These calculated values have been blurred a little, so none is exact

approximate HSE06 run on monoclinic ordered Hf0.5Zr0.5O2 (space group Pc), complex formed by an Al dopant on a Hf site and a W dopant on a Hf site, ordered alloy phase finished: pairing energy for (Al_Hf-W_Hf)[+1] from Al_Hf[-1] + W_Hf[+2] (positive means attraction) = 0.73 eV
approximate HSE06 run on monoclinic ZrO2 (space group P21/c), complex formed by a Ca dopant on a Zr site and a Mg dopant on a Zr site finished: pairing energy for EF = Ev + Eg/2 (positive means attraction) = -0.87 eV
approximate HSE06 run on cubic C (space group Fd-3m), complex formed by substitutional P and substitutional Si finished: pairing energy for neutral defects (positive means attraction) = -1.44 eV
approximate HSE06 run on diamond cubic Si (space group Fd-3m), Al on Si's site next to interstitial O finished: pairing energy for neutral defects (positive means attraction) = 0.04 eV
approximate HSE06 run on monoclinic HfO2 (space group P21/c), complex formed by an In dopant on a Hf site and a N dopant on an O site finished: pairing energy for (In_Hf-N_O)[+3] from In_Hf[-1] + N_O[+4] (positive means attraction) = 1.71 eV
approximate HSE06 run on wurtzite AlN, complex formed by a Zn dopant on an Al site and a vacancy on the Al sublattice (remark: Zn_Al–v_Al(+1) can rearrange into a lower defect; Zn_Al–v_Al can rearrange into a lower defect; v_Al can rearrange into a lower defect) finished: pairing energy for (Zn_Al-V_Al)[+1] from Zn_Al[0] + V_Al[+1] (positive means attraction) = 0.6 eV
approximate HSE06 run on rhombohedral LaAlO3 (space group R-3c), complex formed by a Hf dopant on an Al site and a Hf dopant on an Al site finished: pairing energy for (Hf_Al-Hf_Al)[+2] from Hf_Al[+1] + Hf_Al[+1] (positive means attraction) = -0.45 eV
approximate HSE06 run on zinc-blende ZnSe, selenium–zinc divacancy finished: pairing energy for (V_Se-V_Zn)[+1] from V_Se[+2] + V_Zn[-1] (positive means attraction) = 1.12 eV
approximate HSE06 run on cubic MgO (space group Fm-3m), complex formed by a N dopant on an O site and a N dopant on an O site finished: pairing energy for neutral defects (positive means attraction) = 0.33 eV
approximate HSE06 run on 4H-SiC (space group P63mc), complex formed by a Ga dopant on a Si site and a N dopant on a C site finished: pairing energy for EF = Ev + Eg/2 (positive means attraction) = 1.19 eV
approximate HSE06 run on alpha-Al2O3 (space group R-3c), complex formed by a Ga dopant on an Al site and a La dopant on an Al site finished: pairing energy for (Ga_Al-La_Al)[0] from Ga_Al[0] + La_Al[0] (positive means attraction) = 0.22 eV
approximate HSE06 run on hexagonal GaN, complex formed by a Cd dopant on a Ga site and a Sn dopant on a Ga site finished: pairing energy for (Cd_Ga-Sn_Ga)[+1] from Cd_Ga[0] + Sn_Ga[+1] (positive means attraction) = 0.12 eV